| formula | space group | case | theory | result |
|---|---|---|---|---|
| S24Zr13 | P-1 | - | ML-r2SCAN | K0 41 GPa |
| Bi | C2/m | dilute Ru solute | ML-r2SCAN+rVV10 | enthalpy of dissolution of the solute from its elemental form 1.9 eV |